Estimates for ideal, clean interfaces

Q: What does ML-r²SCAN+rVV10 give for W(110) [Pm-3n] grown on rhombohedral KYS2(10-14) (remark: this method failed a lab check: work of separation)?
A: The work of separation (WoS) is 1.41 J m⁻².

Task: estimate the ML-r²SCAN+rVV10 result for cubic Ni(110) grown on cubic AlAs(110) (remark: this method failed a lab check: work of separation).
Answer: work of separation (WoS) 2.61 J m⁻²

Task: estimate the ML-r²SCAN+rVV10 result for trigonal Ta2C(0001) grown on cubic ZnS(110) (remark: this method failed a lab check: work of separation).
Answer: work of separation (WoS) 2.66 J m⁻²

Q: What does ML-r²SCAN+rVV10 give for orthorhombic BeAl2O4(010) grown on cubic BaF2(110)?
A: The work of separation (WoS) is 1.18 J m⁻².

Task: estimate the ML-r²SCAN+rVV10 result for cubic ScRh3(100) grown on rhombohedral CdCl2(0001) (remark: this method failed a lab check: work of separation).
Answer: work of separation (WoS) 0.6 J m⁻²

Q: What does ML-r²SCAN+rVV10 give for monoclinic Cu2SiS3(010) grown on rhombohedral CdCN2(01-12)?
A: The work of separation (WoS) is 1.16 J m⁻².

Q: What does ML-r²SCAN+rVV10 give for hexagonal Lu(10-11) grown on cubic Nb(110)?
A: The work of separation (WoS) is 3.21 J m⁻².

Task: estimate the ML-r²SCAN+rVV10 result for tetragonal Hf2Si(211) grown on hexagonal CaAgP(10-10) (remark: this method failed a lab check: work of separation).
Answer: work of separation (WoS) 2.74 J m⁻²

Task: estimate the ML-r²SCAN+rVV10 result for hexagonal Be(0001) grown on trigonal Ba5Nb4O15(0001) (remark: this method failed a lab check: work of separation).
Answer: work of separation (WoS) 0.51 J m⁻²

Q: What does ML-r²SCAN+rVV10 give for cubic Ac(110) grown on tetragonal ZnSnP2(110) (remark: this method failed a lab check: work of separation)?
A: The work of separation (WoS) is 2.3 J m⁻².

Q: What does ML-r²SCAN+rVV10 give for hexagonal Ru(0001) grown on tetragonal KAgO(110) (remark: this method failed a lab check: work of separation)?
A: The work of separation (WoS) is 0.89 J m⁻².

Task: estimate the ML-r²SCAN+rVV10 result for cubic BaF2(110) grown on orthorhombic BiVO4(010).
Answer: work of separation (WoS) 0.48 J m⁻²

Task: estimate the ML-r²SCAN+rVV10 result for hexagonal LaGa2(10-11) grown on tetragonal GeO2(100) (remark: this method failed a lab check: work of separation).
Answer: work of separation (WoS) 1.52 J m⁻²

Task: estimate the ML-r²SCAN+rVV10 result for hexagonal AuSn(10-11) grown on monoclinic Cu2GeSe3(010) (remark: this method failed a lab check: work of separation).
Answer: work of separation (WoS) 0.96 J m⁻²

Task: estimate the ML-r²SCAN+rVV10 result for Fm-3m PaAs(100) on Fm-3m Cu(110).
Answer: work of separation (WoS) 2.19 J m⁻²

Task: estimate the ML-r²SCAN+rVV10 result for orthorhombic ScSi(001) grown on hexagonal BaAgSb(10-12) (remark: this method failed a lab check: work of separation).
Answer: work of separation (WoS) 1.27 J m⁻²